monoclinic Y5AsTe5 (3 1 0) in C2/m
functional: ML-r²SCAN+rVV10
E_vac − EF: 3.44 eV

monoclinic Pt2Ca3SrBr2 in P21/m
functional: ML-HSE06
estimated bandgap energy: 0.00 eV

tetragonal FeMgSr4 in P4/mmm
functional: ML-r²SCAN
plasma frequency: 2.49 eV

orthorhombic GaMgON in Pca21
functional: ML-r²SCAN
estimated bandgap energy: 2.67 eV

Ti4AgBi7Al4 in P-42m
functional: ML-r²SCAN
estimated bandgap energy: 0.00 eV

cubic BeSb2N4 in Fd-3m
functional: ML-HSE06
G: 142 GPa

triclinic WSmO3N in P-1
functional: ML-r²SCAN
formation energy per atom: -2.55 eV/atom

rhombohedral GaBeAsS in R3m
functional: ML-r²SCAN+rVV10
remark: without LO-TO splitting
highest-frequency Γ mode without LO–TO splitting: 567 cm^-1

Ia-3 La2O3(110) on R-3c ScBO3(10-14)
functional: ML-r²SCAN+rVV10
remark: this method failed a lab check
ideal work of separation: 1.31 J/m2

orthorhombic thorium diselenide (0 1 1) in Pnma, from the bulk band edges
functional: ML-HSE06
ionisation energy: 5.84 eV

WS2 monolayer channel with an Er0.7Hf0.3O1.65 dielectric
functional: ML-r²SCAN with hybrid band edges
remark: a learned potential made the glass; this method failed a lab check; 4f levels left out
electron barrier from WS2 into Er0.7Hf0.3O1.65: 2.88 eV

SrCaBr2F2 in P-1
functional: ML-HSE06
high-frequency relative permittivity: 2.86

monoclinic Ta2Ba2S7 in C2/m
functional: ML-HSE06
high-frequency relative permittivity: 4.39

monolayer InSe on Pb(111)
functional: ML-r²SCAN+rVV10
work per unit area to rigidly separate the interface: 0.35 J/m2

triclinic Ru3Ba9Cs2Fr4O18 in P-1
functional: ML-HSE06
estimated bandgap energy: 1.53 eV

Pt(001) on HfSi(210) (FeB structure)
functional: ML-r²SCAN+rVV10
remark: this method failed a lab check
ideal work of separation: 4.98 J/m2

Cu4Zn3 in R-3
functional: ML-r²SCAN
formation energy per atom: -0.09 eV/atom

P63mc CuI(0001)A on C2/m Ga2O3(100)
functional: ML-r²SCAN+rVV10 with HSE06 band edges
hole barrier from CuI into Ga2O3: 3.24 eV

amorphous Sb2Ba89Se9
functional: ML-r²SCAN+rVV10
remark: a learned potential made the glass
formation energy per atom: -0.41 eV/atom

a-Ga17Zn9.6P6.3W4.1O63
functional: ML-r²SCAN
remark: a learned potential made the glass
static relative permittivity εr: 9.5

Al (111)/fluorite-structured SrF2 (110)
functional: ML-r²SCAN+rVV10 with HSE06 band edges
ΦBn: 2.62 eV

CaSnO3 in R-3c
functional: ML-HSE06
high-frequency relative permittivity: 3.69

tetragonal AlGaCaTe4 in I-4
functional: ML-HSE06
high-frequency relative permittivity: 6.53

monoclinic MoSnCa2O6 in P21/c
functional: ML-r²SCAN+U
electron band mass: 5.1 mₑ